barium calcium sulfide (BaCa2S3) (Immm, #71), 300 K by ML-DFT-r2SCAN -> phonon thermal conductivity parallel to c 4 W m⁻¹ K⁻¹
intermetallic Ca3Hf4Y2 (C2/m, #12) by ML-DFT-r2SCAN -> Im ε_inter at ħω = 1 eV 34
zirconium indium rhodium oxide (Zr3InRh2O6) (Pmm2, #25) by ML-DFT-r2SCAN -> bulk modulus B 113 GPa
HgTm4As4S (R3m, #160) by ML-DFT-r2SCAN -> lattice contribution to the permittivity ε_latt 11